Within ML-HSE06 with spin–orbit coupling, AlSb0.4375P0.5625/InSb, (001) orientation, at the in-plane lattice constant of Ge (remark: this method failed a lab check) is found to have a valence band discontinuity ΔEv (positive if higher in AlP0.5625Sb0.4375) of -1.40 eV.